Properties predicted by machine learning for materials that may not exist

When ordered Hf2.5Zr0.5CoAs2.5P0.5 (#194) is calculated with ML-r2SCAN, the plasma frequency is 2.30 eV.
We ran ML-r2SCAN on Cs3YNi3BiSb2 (#47) and found that its plasma frequency is 2.39 eV.
When amorphous La65Fe29B6 oxide is calculated with ML-r²SCAN+rVV10 (remark: a learned potential made the glass), the density is 5.92 g/cm³.
When Bi on Mg's site in Mg2SiO4 (Imma) is calculated with ML-r²SCAN with HSE06 band edges (remark: further charges may be stable), the transition level above valence band (0/-1) is 5.54 eV.
We ran ML-r2SCAN on the (001) surface plane of Cd9In14GeS32 (#12) and found that its ionization potential is 6.10 eV.
We ran ML-r2SCAN on amorphous HfSiO4 with a largely disordered LaRe metal gate, with 2 interfacial O atoms per nm² (remark: a learned potential made the glass; this method failed a lab check) and found that its effective work function is 3.54 eV.
When LiRhS2 (#156) is calculated with ML-r2SCAN, the mean lattice thermal conductivity with one isotope of each element at 300 K by the Boltzmann equation in r2SCAN is 19.1 W/(m K).
When a neutral selenium-site vacancy in Ge2BiAs2Se9 (#5) (Se-rich) is calculated with ML-r2SCAN, the formation energy is 0.56 eV.
When MnGa(001) deposited on Sc2O3(100) is calculated with ML-r²SCAN+rVV10 with HSE06 band edges (remark: this method failed a lab check), the electron barrier is 1.49 eV.
When amorphous Te-Ta-Ge-Se (20 at.% Ta, 15 at.% Ge and 11 at.% Se, balance Te) is calculated with ML-r2SCAN (remark: a learned potential made the glass), the static dielectric constant is 20.8.
When ZrTe(10-11) deposited on SrCaSi(100) is calculated with ML-r²SCAN+rVV10 with HSE06 band edges (remark: this method failed a lab check), the electron barrier is 0.19 eV.
We ran ML-r2SCAN on LaIn7 (#225) and found that its plasma frequency is 6.03 eV.
We ran ML-r²SCAN+rVV10 on Cs2SeBr4Cl2 (C2/c) and found that its electron effective mass is 0.60 m_e.
We ran ML-r²SCAN+rVV10 on Rb2RuBr4F2 (#139) and found that its hole mass is 2.49 m_e.
We ran ML-r²SCAN with HSE06 band edges on the antimony interstitial in Ni2MoO6 (#147) (Δμ at the growth limit of lowest defect ΔHf) (remark: further charges may be stable) and found that its formation energy with Fermi level in mid gap is 1.65 eV.
When amorphous Sb37Ge14Se49 is calculated with ML-r²SCAN+rVV10 (remark: a learned potential made the glass), the Young's modulus is 22.4 GPa.